Estimates, from a fitted model

For each compound: ML-estimated energy of formation [eV/atom]; ML-estimated Debye temperature [K]
MnMg2 = 0.03 388
Se4O = -0.20 156
HfAl0.5Zn2.5 = -0.35 322
Sm4P6O21 = -3.18 440
Y7Li3 = -0.02 239
CoHS2 = -0.41 379
As2Fe2O7 = -1.52 416
Lu2InFeS6 = -1.47 252
IrIn = -0.20 228
MnSiNi2 = -0.44 351
MoCl6 = -0.88 170
Eu3Se4Br (space group Cmcm) = -2.01 197
OBrN = 0.08 148
NaAuBr4 = -0.74 112
BiS0.9Se0.1I = -0.40 136
Co3S2 = -0.41 432